# Surrogate-model predictions for known or invented materials

Calculations on NbO$_{24}$P$_6$V$_3$ (No. 1) with ML-r2SCAN+U yield a bulk modulus of 65 GPa. With ML-r2SCAN, we obtain for Al$_4$V$_2$Zn$_5$ (No. 12) a bulk modulus of 98 GPa. Calculations on As$_7$FeTi$_3$ (No. 63) with ML-r2SCAN yield a bulk modulus of 120 GPa. With ML-r2SCAN+rVV10, we obtain for Bi$_2$Hf (No. 58) a bulk modulus of 82 GPa. Calculations on La3Ru2Al3 (C2/m) with ML-r2SCAN yield a bulk modulus of 69 GPa. Calculations on BaCd$_2$Zn (No. 123) with ML-r2SCAN yield a bulk modulus of 33.3 GPa. Calculations on Cu$_3$Ge$_2$Sb (No. 194) with ML-r2SCAN yield a bulk modulus of 99 GPa. With ML-r2SCAN, we obtain for AuCu$_2$Ti$_3$ (No. 162) a bulk modulus of 141 GPa. With ML-r2SCAN, we obtain for CaLa$_2$O$_6$Zr (No. 148) a bulk modulus of 126 GPa. With ML-r2SCAN, we obtain for NaO$_8$PtS$_2$ (No. 12) a bulk modulus of 38.9 GPa. Calculations on ZrSc2C2N2 (R3) with ML-r2SCAN yield a bulk modulus of 200 GPa. With ML-r2SCAN+rVV10, we obtain for Co$_2$LaO$_5$V (No. 129) a bulk modulus of 174 GPa.